A fitted model's guesses for real and hypothetical materials (not simulated directly):

Within ML-DFT-r2SCAN, Y2MoIrIn in Imm2 is found to have an interband ε2 (1 eV) of 32.